Estimated by a model fitted to DFT

formula  case  functional  binding energy of the pair in charge state -1 [eV]
α-Al2O3  nearest-neighbour pair of one Li atom in an interstitial position and substitutional O on the Al site  ML-predicted HSE06  2.39